Al2O3-SiO2-Nb2O5 glass (44.8 mol% Al2O3 and 4.5 mol% Nb2O5, balance SiO2) by ML-r2SCAN+rVV10 (remark: a learned potential made the glass) => density 2.94 g/cm³
Fe3Co7 (P4/mmm, #123), (101) slab by ML-r2SCAN+rVV10 => work function 4.46 eV